At the ML-r²SCAN+rVV10 level, rhombohedral VCl(0001) [R$\bar{3}$m] shows a WF of 4.42 eV.